Predictions of a model fitted to DFT for known or invented materials (not simulated directly)

Calculations on KTa2S4 (space group C2/m) with ML-r2SCAN+rVV10 yield an estimated energy band gap of 0.00 eV.

Calculations on YHfONS (space group P3m1) with ML-r2SCAN yield an elastic shear modulus of 80 GPa.

With ML-r2SCAN+rVV10 with HSE06 band edges, we obtain for monolayer ZrS2 contacted by Cr(100) (remark: this method failed a lab check) an n-type barrier height of 0.74 eV.

With ML-r2SCAN+rVV10 with HSE06 band edges, we obtain for Fm-3m SrS(100) on Pnnm RuAs2(010) a valence band lineup (SrS measured from RuAs2) of -0.47 eV.

Calculations on Pbcn Rh2O3(100) on P63/mmc MoSe2(0001) with ML-r2SCAN+rVV10 (remark: this method failed a lab check) yield a work of separation of 0.88 J/m².

With ML-r2SCAN with HSE06 band edges, we obtain for Ti2Ga3 on c-BN(110) (remark: this method failed a lab check) an n-type barrier height of 3.08 eV.

Calculations on BL Cd2CuO2Br2 with ML-r2SCAN+rVV10 (remark: this method failed a lab check) yield a work of separation of 0.274 J/m².

Calculations on the neutral V_C defect in benchrotrene (C9H6CrO3) (space group P2_1/m) (C-rich chemical potentials) with ML-r2SCAN yield an E_form of 0.27 eV.

With ML-HSE06, we obtain for melt-quenched amorphous Si0.47Y0.38Al0.15O1.735 (remark: a learned potential made the glass) an estimated bandgap with tail states of 5.71 eV.

Calculations on Li2PbMgO4 (space group P2/m) with ML-HSE06 yield an estimated energy band gap of 3.01 eV.

With ML-r2SCAN+rVV10 with HSE06 band edges, we obtain for monolayer MoSSe (Se side down) contacted by HfTe2 (remark: this method failed a lab check) an n-type barrier height of 1.21 eV.

With ML-r2SCAN, we obtain for Ba2Cu4GeAs3 (space group P31m) an E_form of -0.55 eV per atom.